Estimates, from a fitted model

ML-estimated atomic volume [Å³]:
NpRb₂O₃: 19.35
LiNpH2SO7: 11.75
UB6: 9.60
Ce₁₈PoS₁₂N₉Cl₅: 22.6
ThSb12Os4: 23.4
CoThNi2: 15.59
MnThSe₄: 24.5
La3Li2O23U2: 14.57
UGe3O6: 14.67
U2Co2Sn: 18.41
MoThLa₄H₂O₁₂: 14.56
BaAs₂Th₆: 30.9
TaReU4: 19.92
UNaCl₅OF₅: 21.4
Fe₀.₀₃Np₀.₉₇Si: 20.3
Rb2PuBr6: 35.9
U₂Li₂O₇: 12.61
LiUAsO₇: 14.79
U₆SrO₂₃: 15.97
UOF: 14.62
UH₁₃C₂Se₂BrO₁₂: 11.56
UNa₃O₂F₅: 13.97
FeUNa₅Se₂O₁₃: 13.90
Y₄Mn₇UO₁₆: 12.72